Estimated by a model fitted to DFT

Task: estimate the surrogate r²SCAN+rVV10 result for face-centered cubic Rh(100) on Pu2C3-type Y2C3(100).
Answer: work of separation 3.62 J m-2

Q: What does surrogate r²SCAN+rVV10 give for tetragonal Pt2Si(101) on cubic Fe(100)?
A: The work of separation is 3.31 J m-2.